Estimated by a model fitted to DFT

Crystal	Theory	Remark	Work of separation [J/m²]
I4/mcm Pt3Ge(211) on Im-3m W(110)	ML-r2SCAN+rVV10	-	4.85
Ni₃Ge(100) on top of LaOF(001)	ML-r2SCAN+rVV10	this method failed a lab check: work of separation	1.11
In(001) on top of MgAu(111)	ML-r2SCAN+rVV10	-	1.6
TiAl₃(101) on top of Bi(011̄2)	ML-r2SCAN+rVV10	-	1.86
Mo₂B(001) on top of MoSi₂(110)	ML-r2SCAN+rVV10	-	4.77
NbAu₂(101̄0) on top of Rh(111)	ML-r2SCAN+rVV10	-	5.45
PaIr₃(111) on top of MgAl₂Se₄(0001)	ML-r2SCAN+rVV10	this method failed a lab check: work of separation	0.85
HfN(100) on top of LiC(101)	ML-r2SCAN+rVV10	this method failed a lab check: work of separation	1.38
DyH₂(110) on top of LiAlSi(110)	ML-r2SCAN+rVV10	this method failed a lab check: work of separation	1.3
Pm-3n Nb3Pt(110) on P21/c Sr2B2O5(101)	ML-r2SCAN+rVV10	this method failed a lab check: work of separation	1.9
LaBi(100) on top of Cu(111)	ML-r2SCAN+rVV10	-	1.68
Ni₂Ge(001) on top of TiAl₃(001)	ML-r2SCAN+rVV10	-	4.28
BaSe(100) on top of GaBO₃(101̄1)	ML-r2SCAN+rVV10	-	1.09
cubic HfO₂(111) on top of LiCl(100)	ML-r2SCAN+rVV10	-	0.33
Pnnm RuAs2(101) on P-3m1 HfS2(0001)	ML-r2SCAN+rVV10	-	0.65
Fm-3m Co2FeSi(111) on Fm-3m K2PtCl6(111)	ML-r2SCAN+rVV10	this method failed a lab check: work of separation	1.13
I4/mmm TiAl3(001) on P63/mmc Mo2GaC(0001)	ML-r2SCAN+rVV10	-	5.03
R-3m Sb(01-15) on Pbcn Mo2C(010)	ML-r2SCAN+rVV10	-	2.42
Nb₃Ge(111) on top of Dy(101̄1)	ML-r2SCAN+rVV10	-	3.05
P-6m2 WN(0001) on P63mc CdS(0001)B	ML-r2SCAN+rVV10	this method failed a lab check: work of separation	3.15
Co₂B(110) on top of cubic HfO₂(111)	ML-r2SCAN+rVV10	this method failed a lab check: work of separation	1.72
LiC(112) on top of Li₂Te(111)	ML-r2SCAN+rVV10	-	0.61
Ag(111)/HfC(110)	ML-r2SCAN+rVV10	this method has passed no lab check, and failed one on pairs that react	2.66
LaCd(111) on top of LaZn(111)	ML-r2SCAN+rVV10	-	2.22